SiGe (Ge content 75%)/SiGe (Ge content 3.125%) interface, strained to Si<sub>0.5</sub>Ge<sub>0.5</sub> (001) | ML-HSE06+SOC (remark: this method failed a lab check) | band offset CBM(Si<sub>0.96875</sub>Ge<sub>0.03125</sub>) − CBM(Si<sub>0.25</sub>Ge<sub>0.75</sub>): -0.6 eV
InAlP (In content 93.75%)/Cd<sub>0.75</sub>Mg<sub>0.25</sub>S<sub>0.6875</sub>Se<sub>0.3125</sub> interface, strained to InP (001) | ML-HSE06+SOC (remark: this method failed a lab check) | band offset CBM(Cd<sub>0.75</sub>Mg<sub>0.25</sub>S<sub>0.6875</sub>Se<sub>0.3125</sub>) − CBM(In<sub>0.9375</sub>Al<sub>0.0625</sub>P): -0.1 eV
InGaAs (In content 62.5%)/In<sub>0.875</sub>Al<sub>0.125</sub>As<sub>0.875</sub>Sb<sub>0.125</sub> interface, strained to InAs<sub>0.1875</sub>Sb<sub>0.8125</sub> (110) | ML-HSE06+SOC (remark: this method failed a lab check) | band offset CBM(In<sub>0.875</sub>Al<sub>0.125</sub>As<sub>0.875</sub>Sb<sub>0.125</sub>) − CBM(In<sub>0.625</sub>Ga<sub>0.375</sub>As): 0.3 eV
Ge/Al<sub>0.625</sub>Ga<sub>0.375</sub>As<sub>0.5</sub>P<sub>0.5</sub> interface, strained to GaAs (001) | ML-HSE06+SOC (remark: this method failed a lab check) | band offset CBM(Al<sub>0.625</sub>Ga<sub>0.375</sub>As<sub>0.5</sub>P<sub>0.5</sub>) − CBM(Ge): 0.0 eV